Ni4Pd (Cmmm) by ML-DFT (r2SCAN) => estimated band gap 0.00 eV